Rough figures, taken from calculations and perturbed at random

When Ca atom at an interstitial site [+2] in SiO2 (space group P3221) (α-quartz) is calculated with approximate HSE06, the migration enthalpy (along [0 0 1]) is 0.52 eV. When the H interstitial carrying total charge +1 in tetragonal SrTiO3 is calculated with approximate HSE06, the migration barrier (in all three dimensions) is 0.95 eV. We ran approximate HSE06 on chromium migration by the interstitial mechanism in ZnTe (space group F-43m) (zinc-blende, charge 0, unpaired electrons: 4) (remark: The search reached its limit of time before it had tried every likely hop, so a lower path is likelier than usual; In r2SCAN, at the highest saddle, a mostly filled level lies 0.15 eV above the host's conduction edge, so with that method's gap the defect may not hold this charge there; The lowest form's or the saddle's largest moves, in the smaller cell and then in HSE06, add up to over 0.8 Å, so HSE06's value is less sure) and found that its activation energy for migration (in all three dimensions) is 0.81 eV. We ran approximate HSE06 on the Ga interstitial with charge +3 in zinc-blende ZnSe and found that its migration barrier (in all three dimensions) is 2.17 eV. When vacancy-mediated S_O (V_O partner) in the +2 charge state in β-Ga2O3 is calculated with approximate r2SCAN, the rate-limiting migration barrier (along [0 1 0]) is 1.77 eV. We ran approximate r2SCAN on oxygen migration by the interstitial mechanism in CdTe (space group F-43m) (zinc-blende, charge -2) (remark: The lowest form's or the saddle's largest moves, in the smaller cell and then in HSE06, add up to over 0.8 Å, so HSE06's value is less sure) and found that its energy barrier for diffusion (excluding formation) (in all three dimensions) is 0.69 eV. We ran approximate HSE06 on the Ga interstitial in charge state +3 in SiC (3C) and found that its hopping barrier for long-range diffusion (in all three dimensions) is 2.91 eV. We ran approximate r2SCAN on Zn atom at an interstitial site [0] in WS2 (space group P63/mmc) (bulk 2H) and found that its migration enthalpy (within the (0 0 1) plane) is 0.73 eV.